Values estimated by a neural network for materials that may not exist (not calculations)

With ML-r2SCAN, we obtain for Pm6Mg3Cu4S5O12 (space group P-62m) a mean interband ε2 from 800 to 2500 nm of 1.6.